Surrogate-model predictions

According to ML-r2SCAN+rVV10, a Ta2B(001) (I4/mcm)/YB2(11-20) (P6/mmm) stack has a work of separation (WoS) of 3.5 J m⁻². At the ML-r2SCAN+rVV10 level, a Ti5Al2C3(0001) (R-3m)/Cu2GeTe3(101) (Imm2) stack shows a work of separation (WoS) of 2.9 J m⁻². According to ML-r2SCAN+rVV10, a RuO2(110) (P4_2/mnm)/HgCdTe2(112) (P-4m2) [zincblende (110)] stack (remark: this method failed a lab check: work of separation) has a work of separation (WoS) of 0.9 J m⁻². According to ML-r2SCAN+rVV10, a Nb5Si3(110) (I4/mcm)/Ni2Ge(100) (Pnma) stack has a work of separation (WoS) of 4 J m⁻². According to ML-r2SCAN+rVV10, a TmIn3(100) (Pm-3m)/YF3(010) (Pnma) stack (remark: this method failed a lab check: work of separation) has a work of separation (WoS) of 0.6 J m⁻². According to ML-r2SCAN+rVV10, a W(110) (Im-3m)/GdAlO3(100) (Pnma) stack (remark: this method failed a lab check: work of separation) has a work of separation (WoS) of 2.2 J m⁻². At the ML-r2SCAN+rVV10 level, an YbIn(111) (Pm-3m)/V2AlC(0001) (P6_3/mmc) stack shows a work of separation (WoS) of 3 J m⁻². At the ML-r2SCAN+rVV10 level, I4/mmm Ca4Bi2O(001) on Pnma Ba3GeO(010) shows a work of separation (WoS) of 0.7 J m⁻². According to ML-r2SCAN+rVV10, a LaMg3(110) (Fm-3m)/PdCoO2(01-12) (R-3m) stack has a work of separation (WoS) of 3 J m⁻². According to ML-r2SCAN+rVV10, a TiSi(110) (Pnma)/SiO2(100) (I-42d) stack (remark: this method failed a lab check: work of separation) has a work of separation (WoS) of 2.5 J m⁻². According to ML-r2SCAN+rVV10, Pnnm Pd2B(101) on P-3m1 ZrSe2(0001) (remark: this method failed a lab check: work of separation) has a work of separation (WoS) of 0.8 J m⁻². According to ML-r2SCAN+rVV10, a TbAs(100) (Fm-3m)/KAuO2(010) (Pmmm) stack (remark: this method failed a lab check: work of separation) has a work of separation (WoS) of 0.3 J m⁻². According to ML-r2SCAN+rVV10, Pm-3m TiRu(100) on C2/m Nb2Se(001) has a work of separation (WoS) of 2.6 J m⁻². At the ML-r2SCAN+rVV10 level, a PtCoO2(01-12) (R-3m)/PbS(100) (Fm-3m) stack (remark: this method failed a lab check: work of separation) shows a work of separation (WoS) of 1 J m⁻². At the ML-r2SCAN+rVV10 level, Fm-3m Co2MnAl(100) on Pa-3 PdAs2(100) shows a work of separation (WoS) of 2.8 J m⁻². At the ML-r2SCAN+rVV10 level, a TiO(20-1) (C2/m)/YCo5(0001) (P6/mmm) stack shows a work of separation (WoS) of 3.1 J m⁻².